Formula & Symmetry & System & Functional & Median phonon group velocity (heat-carrying modes) [km s⁻¹] \\
\hline
AgCuMgLi$_5$Sb$_3$ & C2, no. 5 & at 300 K & ML-r²SCAN+rVV10 & 2.24 \\
MnSc$_3$Na$_3$Ba$_2$Te$_9$ & P2$_1$/m, no. 11 & at 300 K & ML-r²SCAN+rVV10 & 1.61 \\